{"formula": "TaW3", "sg": "Cmcm", "case": "(221) surface", "xc": "ML-BEEF-vdW, on RPBE's structures", "BEEF-vdW carbon adsorption energy E_ads [eV]": 0.9}
{"formula": "Co9Zn2Mo6Nb6Mg4", "sg": "C2/m", "case": "(0 0 1) surface plane", "xc": "ML-r²SCAN", "adsorption energy of OOH calculated with the r²SCAN functional [eV]": 2.5}
{"formula": "Sc2AsPt", "sg": "P6_3/mmc", "case": "(11-23) surface plane", "xc": "ML-RPBE", "ΔE_H (RPBE) [eV]": -0.5}
{"formula": "NdO12B6", "sg": "R-3m", "case": "(0001) surface plane", "xc": "an ML model of the study of adsorption in HSE06 (starting from r2SCAN's structures)", "H adsorption energy (HSE06) [eV]": -1.9}